Estimates, from a fitted model

Columns: ML-estimated fundamental band gap [eV]; ML-estimated thermal conductivity λ [W/(cm K)]; ML-estimated average atomic volume [Å³]; ML-estimated formation enthalpy [eV/atom]; ML-estimated bulk modulus [GPa]
BiSr$_{3}$O$_{4}$Cl 3.46 0.015 19.58 -2.6 50
MgSe$_{3}$ 1.62 0.016 23.9 -0.70 33.1
Li2PrCdBS5 2.81 0.012 19.44 -1.3 55
In$_{3}$Ba$_{6}$Al$_{2}$P$_{9}$ 1.41 0.013 28.3 -1.0 45.7
Ge$_{2}$AsTe$_{2}$SbSe$_{3}$ 0.81 0.0054 26.0 -0.23 40.8
Bi$_{2}$Te$_{2.86}$Se$_{0.14}$ 0.19 0.012 33.5 -0.17 35.5
Sr$_{2}$B$_{6}$H$_{4}$O$_{13}$ 6.71 0.020 9.55 -2.5 57
Cs$_{2}$P$_{2}$PdSe$_{5.4}$Te$_{0.6}$ 1.49 0.0060 31.7 -0.69 15.5
Cd$_{3}$PO$_{4}$Cl 3.66 0.019 15.28 -1.7 77
Cd$_{2}$DyI$_{5}$Cl$_{2}$ 3.33 0.0044 35.6 -1.2 17.0
ZnLu$_{2}$Se$_{4}$ 1.86 0.021 25.6 -1.7 65
DyTlO$_{2}$ [R$\bar{3}$m] 2.64 0.019 16.98 -2.6 90
Al$_{2}$Sr$_{3}$Br$_{2}$O$_{5}$ [I4/mmm] 5.34 0.023 16.27 -3.2 82
Cs$_{1.9}$Rb$_{0.1}$Sn$_{3}$HgS$_{8}$ 2.53 0.0059 29.6 -0.76 20.5
La4Fe0.85Co0.15Sb2S10 1.00 0.010 23.2 -1.6 57
La$_{2}$Hf$_{0.14}$Zr$_{1.86}$O$_{7}$ 4.90 0.017 14.21 -3.9 165
Ag$_{2}$HgS$_{6}$Sc$_{4}$Si$_{3}$ 1.12 0.035 19.49 -1.2 77
ZrS2Cl12 3.29 0.010 28.1 -0.9 9.3
Cd$_{14}$Na$_{6}$Te$_{15}$S$_{2}$ 1.69 0.0068 31.3 -0.64 29.0
Sm$_{3}$W(BrO$_{2}$)$_{3}$ 3.32 0.012 16.47 -3.0 92
Sn$_{2}$Na$_{2}$Se$_{5}$ 1.99 0.008 27.8 -0.71 21.5
CoBaSe$_{2}$O$_{6}$ 3.42 0.016 15.34 -1.6 42.8
InAs$_{0.85}$Sb$_{0.15}$ 0.25 0.078 28.8 -0.26 58
Y$_{1.8}$AgBi$_{1.2}$Se$_{5}$ 1.00 0.0067 26.2 -1.1 51